Neural-network predictions for materials that may not exist (not calculations)

We ran an ML model of a learned potential on a-As₀.₀₄Sb₀.₂Se₀.₅₆S₀.₂ and found that its mass per unit volume is 4.41 g/cc. When amorphous SiO₂-MgO-TiO₂ (molar ratio 85:11:4) is calculated with an ML model of a learned potential, the mass per unit volume is 2.23 g/cc. We ran an ML model of a learned potential on a-As₀.₄₂Sb₀.₁₁Te₀.₁₉Se₀.₂₈ and found that its mass per unit volume is 4.89 g/cc. When amorphous silicon scandium oxynitride (Sc/(Si+Sc) = 0.2, N/(N+O) = 0.37) is calculated with an ML model of a learned potential, the mass per unit volume is 2.82 g/cc. We ran an ML model of a learned potential on a-As₀.₄₄Se₀.₁₆S₀.₄ and found that its mass per unit volume is 3.42 g/cc. We ran an ML model of a learned potential on amorphous germanium tantalum scandium aluminum oxynitride (Ta/(Ge+Ta+Sc+Al) = 0.25, Sc/(Ge+Ta+Sc+Al) = 0.17, Al/(Ge+Ta+Sc+Al) = 0.1, N/(N+O) = 0.31) and found that its mass per unit volume is 5.13 g/cc. We ran an ML model of a learned potential on amorphous silicon aluminum titanium oxynitride (Al/(Si+Al+Ti) = 0.03, Ti/(Si+Al+Ti) = 0.03, N/(N+O) = 0.12) and found that its mass per unit volume is 2.33 g/cc. We ran an ML model of a learned potential on a-Si₀.₆₁Sc₀.₂₂Y₀.₁₇O₁.₈ and found that its mass per unit volume is 3.04 g/cc. We ran an ML model of a learned potential on amorphous silicon aluminum lanthanum oxynitride (Al/(Si+Al+La) = 0.25, La/(Si+Al+La) = 0.04, N/(N+O) = 0.37) and found that its mass per unit volume is 2.91 g/cc. We ran an ML model of a learned potential on amorphous silicon magnesium scandium titanium oxynitride (Mg/(Si+Mg+Sc+Ti) = 0.35, Sc/(Si+Mg+Sc+Ti) = 0.18, Ti/(Si+Mg+Sc+Ti) = 0.06, N/(N+O) = 0.06) and found that its mass per unit volume is 2.91 g/cc. We ran an ML model of a learned potential on a-Sb₀.₂₆Te₀.₇₄ and found that its mass per unit volume is 6.09 g/cc. We ran an ML model of a learned potential on a-Ga₀.₂₁Ge₀.₀₃Sb₀.₁S₀.₆₆ and found that its mass per unit volume is 3.30 g/cc. When amorphous Sc45Ti34Si21 oxide is calculated with an ML model of a learned potential, the mass per unit volume is 3.65 g/cc. When amorphous La56Al22Si12Ti10 oxide is calculated with an ML model of a learned potential, the mass per unit volume is 5.04 g/cc. When amorphous silicon aluminum oxynitride (Al/(Si+Al) = 0.1, N/(N+O) = 0.27) is calculated with an ML model of a learned potential, the mass per unit volume is 2.53 g/cc. We ran an ML model of a learned potential on a-Ge₀.₁₅Si₀.₀₈As₀.₁₁Se₀.₄₅S₀.₂₁ and found that its mass per unit volume is 3.36 g/cc. When amorphous silicon scandium strontium oxynitride (Sc/(Si+Sc+Sr) = 0.41, Sr/(Si+Sc+Sr) = 0.09, N/(N+O) = 0.06) is calculated with an ML model of a learned potential, the mass per unit volume is 3.13 g/cc. We ran an ML model of a learned potential on a-Al₀.₆₅Si₀.₁₉Ta₀.₁₆O₁.₇₆ and found that its mass per unit volume is 3.74 g/cc. We ran an ML model of a learned potential on amorphous As87Y13 oxynitride with 22% N and found that its mass per unit volume is 4.18 g/cc. When a-Si₀.₅₉La₀.₃₄Ta₀.₀₇O₁.₈₆ is calculated with an ML model of a learned potential, the mass per unit volume is 4.15 g/cc. We ran an ML model of a learned potential on amorphous Sb71Y17Sc12 oxide and found that its mass per unit volume is 4.53 g/cc. We ran an ML model of a learned potential on amorphous Al39Si32Y17Ti12 oxynitride with 36% N and found that its mass per unit volume is 3.47 g/cc. We ran an ML model of a learned potential on amorphous As20Sb24Se9S47 and found that its mass per unit volume is 3.88 g/cc. We ran an ML model of a learned potential on a-Al₀.₅₁Si₀.₂₂Y₀.₁₇Sc₀.₁O₁.₆₁ and found that its mass per unit volume is 3.29 g/cc. We ran an ML model of a learned potential on a-Si₀.₆₄La₀.₂₃Al₀.₁₃O₁.₈₂ and found that its mass per unit volume is 3.29 g/cc. We ran an ML model of a learned potential on amorphous germanium aluminum oxynitride (Al/(Ge+Al) = 0.48, N/(N+O) = 0.26) and found that its mass per unit volume is 3.55 g/cc. We ran an ML model of a learned potential on amorphous silicon aluminum titanium oxynitride (Al/(Si+Al+Ti) = 0.4, Ti/(Si+Al+Ti) = 0.1, N/(N+O) = 0.26) and found that its mass per unit volume is 2.77 g/cc. We ran an ML model of a learned potential on amorphous Si62Sb10S28 and found that its mass per unit volume is 3.14 g/cc. We ran an ML model of a learned potential on a-Ge₀.₀₉As₀.₅₃Te₀.₁₄Se₀.₂₄ and found that its mass per unit volume is 4.62 g/cc. When amorphous lanthanum silicon aluminum oxynitride (Si/(La+Si+Al) = 0.32, Al/(La+Si+Al) = 0.24, N/(N+O) = 0.25) is calculated with an ML model of a learned potential, the mass per unit volume is 4.66 g/cc. We ran an ML model of a learned potential on amorphous Si40Te54S6 and found that its mass per unit volume is 3.92 g/cc. When amorphous Ga80Y20 oxynitride with 20% N is calculated with an ML model of a learned potential, the mass per unit volume is 4.55 g/cc.